Surrogate-model predictions

Crystal  Symmetry  System  Functional  Result
w-AlN  -  Re on the Al sublattice paired with substitutional Y on the Al site at nearest-neighbour distance  ML-estimated HSE06  binding energy of the neutral pair 0.28 eV
anatase TiO2  -  Ag_Ti substitutional defect and one B atom in place of a host Ti atom side by side  ML-estimated HSE06  binding energy of the complex formed via Ag_Ti(0) + B_Ti(-1) → Ag_Ti–B_Ti(-1) 0.92 eV
GaSb  -  +4 state of Ti_int, zinc-blende  ML-predicted r2SCAN  kinetic barrier to long-range diffusion 1.43 eV
bulk 2H-MoS2  -  extra O atom between lattice sites next to substitutional Ga on the S site  estimated HSE06  binding energy associated with Ga_S(+1) + O_i(0) → Ga_S–O_i(+1) 0.57 eV
baddeleyite-type HfO2  -  B on Hf's site next to Ca on Hf's site  ML-HSE06  Fermi-level-dependent binding energy at the host's own trapped hole's level 1.42 eV
alpha-quartz SiO2  P3221  interstitial C atom next to a single Te atom replacing O  ML-predicted HSE06  binding energy (positive if they attract) (Te_O(0) + C_i(+1) → Te_O–C_i(+1)) 1.42 eV
Al2O3  R-3c  +3 state of interstitial Sb atoms, corundum  estimated HSE06  kinetic barrier to long-range diffusion 3.07 eV
bixbyite Y2O3  -  single In atom replacing Y as a nearest neighbour of the W_Y substitutional defect  ML-predicted HSE06  binding energy (positive if they attract) (In_Y(0) + W_Y(+2) → In_Y–W_Y(+2)) 0.29 eV